Estimates, from a fitted model

Co2PHO5 is characterized by a room-temperature ML-estimated linear coefficient of thermal expansion of 5.9 10⁻⁶/K.